Rough figures, taken from calculations and perturbed at random

formula & symmetry & system & theory & remark & result \\
\hline
zinc-blende AlAs & F$\bar{4}$3m, cubic & Mg$_\text{i}$ diffusion, doubly positive & approximate r²SCAN & - & migration barrier for 3D diffusion 1 eV \\
α-quartz SiO$_{2}$ & P3$_{2}$21, trigonal & migration of the C$_\text{O}$–V$_\text{O}$ pair, doubly negative & approximate r²SCAN & The r2SCAN search in the smaller supercell gave a path whose top lies 0.4 eV above this path's highest saddle in that same cell; In r2SCAN a form with the empty site further from the guest, or the host further rearranged, lies up to 0.8 eV below the lowest compact form; The r2SCAN search in 72 sites also met a path whose top is at only about 4.2 eV; The lowest form's or the saddle's largest moves, in the smaller cell and then in HSE06, add up to over 0.8 Å, so HSE06's value is less sure & energy barrier for migration along [0 0 1] 4.2 eV \\